Estimates from a network trained on simulations for real and hypothetical materials (not simulated directly).

Task: estimate the ML-r2SCAN+rVV10 with HSE06 band edges result for BaNiO3(10-10) [P6_3/mmc] deposited on NaH(100) [Fm-3m].
Answer: valence band offset of the film with respect to the substrate -1.3 eV

Q: What does ML-r2SCAN+rVV10 with HSE06 band edges give for KTaO3(100) [Pm-3m] deposited on CaCO3(0001) [R-3c]?
A: The valence band offset of the film with respect to the substrate is 0.2 eV.

Task: estimate the ML-r2SCAN+rVV10 with HSE06 band edges result for I4/mmm Dy2O2Te(102) on F-43m InP(110) (remark: 4f levels left out).
Answer: valence band offset of the film with respect to the substrate 0.3 eV

Q: What does ML-r2SCAN+rVV10 with HSE06 band edges give for SiGe(110) [F-43m] deposited on Mg3Nb6O11(01-12) [P-3m1]?
A: The valence band offset of the film with respect to the substrate is 0.4 eV.

Task: estimate the ML-r2SCAN+rVV10 with HSE06 band edges result for I4/mmm Sr4P2O(101) on Fm-3m SrS(100).
Answer: valence band offset of the film with respect to the substrate 1.7 eV

Q: What does ML-r2SCAN+rVV10 with HSE06 band edges give for KCuO2(010) [Cmcm] deposited on ZrSiO4(110) [I4_1/amd], lattice match 2?
A: The valence band offset of the film with respect to the substrate is 4.2 eV.

Q: What does ML-r2SCAN+rVV10 with HSE06 band edges give for AgScSe2(10-10) [P-3m1] deposited on Pd3P2S8(0001) [P-3m1]?
A: The valence band offset of the film with respect to the substrate is 1.5 eV.

Q: What does ML-r2SCAN+rVV10 with HSE06 band edges give for PtS2(0001) [P-3m1] deposited on ScAlCO(01-12) [R-3m]?
A: The valence band offset of the film with respect to the substrate is -0.7 eV.